Estimated by a model fitted to DFT

crystal & theory & remark & work of separation [J/m²] \\
\hline
TiAl(101) on NbO(110) (niobium monoxide structure) & surrogate r2SCAN+rVV10 & this method has passed no lab check, and failed one on pairs that react & 3.19 \\
Cmcm ScGe(001) on P6/mmm NdGa2(0001) & surrogate r2SCAN+rVV10 & - & 2.11 \\